orthorhombic barium rhenium hydride (Ba2ReH7) (No. 42) by ML-r²SCAN shifted to the HSE06 gap => direct-transition absorption onset at α = 10 × 10⁴ cm⁻¹ 3.27 eV
trigonal Fe3SbO6 (No. 147) by ML-r²SCAN+U => vibrational Helmholtz energy A_vib at 298 K 35 meV/atom